Machine-learning estimates, not calculations

compound  functional  remark  result
cubic Cs2SnCl6(111)/wurtzite-stannite Cu2CdSiS4(010)  ML-predicted r2SCAN+rVV10  -  interface separation energy 0.26 J m⁻²
cubic LaMg2(100)/tetragonal Ba3TiS5(001)  ML-predicted r2SCAN+rVV10  this method failed a lab check: work of separation  interface separation energy 1.02 J m⁻²
P-3m1 Ta2C(0001) on Pm-3m YB6(110)  ML-predicted r2SCAN+rVV10  -  interface separation energy 4.29 J m⁻²
tetragonal LaOBr(001)/tetragonal AlInP2(112) [zincblende (110)]  ML-predicted r2SCAN+rVV10  -  interface separation energy 0.33 J m⁻²
fluorite-type DyH2(111)/face-centered cubic Rh(110)  ML-predicted r2SCAN+rVV10  -  interface separation energy 3.36 J m⁻²
cubic LiZn(111)/trigonal ZrS2(0001)  ML-predicted r2SCAN+rVV10  this method failed a lab check: work of separation  interface separation energy 1 J m⁻²
TiSi2(021) [Cmcm]/rhombohedral TlErS2(0001)  ML-predicted r2SCAN+rVV10  this method failed a lab check: work of separation  interface separation energy 0.37 J m⁻²
hexagonal Nb2GaC(0001)/cubic Laves phase YPt2(111)  ML-predicted r2SCAN+rVV10  -  interface separation energy 4.92 J m⁻²
FeSi-structured RhSi(001) with a Ta(110) overlayer  ML-predicted r2SCAN+rVV10  this method has passed no lab check, and failed one on pairs that react  work of interfacial separation per unit area 4.2 J m⁻²
hcp Er(10-10)/B2 NdCd(100)  ML-predicted r2SCAN+rVV10  -  interface separation energy 2.18 J m⁻²
tetragonal BaTiO3(110)/rhombohedral AlF3(10-14)  ML-predicted r2SCAN+rVV10  -  interface separation energy 1.85 J m⁻²
orthorhombic VB(010)/face-centered cubic Pt(110)  ML-predicted r2SCAN+rVV10  -  interface separation energy 5.51 J m⁻²
Cmcm ScGe2(010) on Pnma Ca2Si(001)  ML-predicted r2SCAN+rVV10  this method failed a lab check: work of separation  interface separation energy 1.72 J m⁻²
R3m KBrO3(11-20) on Fm-3m SrF2(111)  ML-predicted r2SCAN+rVV10  -  interface separation energy 0.4 J m⁻²
Cmcm HfSi2(010) on P-3m1 TiS2(0001)  ML-predicted r2SCAN+rVV10  this method failed a lab check: work of separation  interface separation energy 2.35 J m⁻²
rock salt-structured TaC(110) with a CuAu(101) overlayer  ML-predicted r2SCAN+rVV10  this method has passed no lab check, and failed one on pairs that react  work of interfacial separation per unit area 3.51 J m⁻²
trigonal Ta2C(01-11)/hexagonal ScB2(0001)  ML-predicted r2SCAN+rVV10  -  interface separation energy 5.35 J m⁻²
Rh(111) on Ca-ended CaTiO3(010) (orthorhombic perovskite structure)  ML-predicted r2SCAN+rVV10  this method failed a lab check: a work of adhesion's change between two substrates  work of interfacial separation per unit area 1.22 J m⁻²
hexagonal Cd(10-10)/trigonal La2O2S(0001)  ML-predicted r2SCAN+rVV10  this method failed a lab check: work of separation  interface separation energy 0.5 J m⁻²
cubic AgBr(110)/tetragonal Cu2ZnGeSe4(101)  ML-predicted r2SCAN+rVV10  -  interface separation energy 0.64 J m⁻²
Fddd TiSi2(001) on Im-3m Na(110)  ML-predicted r2SCAN+rVV10  -  interface separation energy 0.95 J m⁻²
rock salt-structured ScN(001) with a Pb(001) overlayer  ML-predicted r2SCAN+rVV10  this method failed its lab check  work of interfacial separation per unit area 0.57 J m⁻²
trigonal Mg3Nb6O11(10-10)/orthorhombic ZnCl2(100)  ML-predicted r2SCAN+rVV10  -  interface separation energy 1.44 J m⁻²
P-3m1 Mg3Nb6O11(01-12) on P3m1 CuScS2(11-20)  ML-predicted r2SCAN+rVV10  -  interface separation energy 1.56 J m⁻²